Q: What does ML-DFT-r2SCAN give for Hf6Ti3Ga3NCl2 in P-31m?
A: The shear modulus of elasticity is 62 GPa.

Task: estimate the ML-DFT-r2SCAN result for MnCd₈ in I4/mmm, tetragonal.
Answer: shear modulus of elasticity 15.0 GPa

Task: estimate the ML-DFT-r2SCAN result for Ru₄GeGa₅ in P4/mmm, tetragonal.
Answer: shear modulus of elasticity 73 GPa

Task: estimate the ML-r²SCAN+U result for Mn₄O₃(O₂) in Cmce, orthorhombic.
Answer: shear modulus of elasticity 55 GPa

Task: estimate the ML-r²SCAN+rVV10 result for Fe₈Tl in I4/mmm, tetragonal.
Answer: shear modulus of elasticity 55 GPa

Q: What does ML-DFT-r2SCAN give for Y₃NiRh₂ in P3̄m1, trigonal?
A: The shear modulus of elasticity is 36.1 GPa.

Q: What does ML-DFT-r2SCAN give for In2GaAlN4 in Pc?
A: The shear modulus of elasticity is 84 GPa.

Q: What does ML-DFT-r2SCAN give for Y₃NbAl₈ in R3m, rhombohedral?
A: The shear modulus of elasticity is 79 GPa.